Compound	Symmetry	System	Method	Remark	Result
Mn4GaAl5	C2/m	-	ML-r2SCAN meta-GGA	-	enthalpy of formation -0.23 eV/atom
orthorhombic LaRh(001)/orthorhombic MoO3(100) junction	-	-	ML-r2SCAN+rVV10	this method failed a lab check	work of interfacial separation 2.79 J m-2
Ti5Te4/AlGaAs2(001)	-	-	ML-r2SCAN with HSE06 band edges	this method failed a lab check	n-SBH 0.95 eV
a-HfSiO4 covered by AuW	-	-	ML-r2SCAN meta-GGA	a learned potential made the glass; this method failed a lab check	effective work function (EWF) 4.62 eV
(10-10) Hf3Pb2B4 surface	P-6m2	-	ML-r2SCAN meta-GGA	-	E_surf 1.57 J m-2
Cu2CdTe3O8Cl2	Cc	-	ML-HSE06 hybrid DFT	-	estimated energy gap 3.54 eV
BaPtSn2Si	I4mm	(213) surface	ML-RPBE	-	RPBE adsorption energy of N 0.24 eV
cubic C(111)/hexagonal BaTiSi3O9(11-20) junction	-	-	ML-r2SCAN+rVV10	this method failed a lab check	work of interfacial separation 1.82 J m-2
Zr2Ir3Zn	P-3m1	-	ML-r2SCAN meta-GGA	-	bare plasma frequency ω_pl 3.92 eV
Ca5Sb2P	P63mc	-	ML-r2SCAN and r2SCAN+rVV10	-	optical dielectric constant 9.4
K2Cl	P-3m1	(0001) surface	ML-r2SCAN+rVV10	-	E_surf 0.18 J m-2
S12H12Tm2N2O16	P-1	-	ML-r2SCAN+rVV10	-	shear modulus 13.6 GPa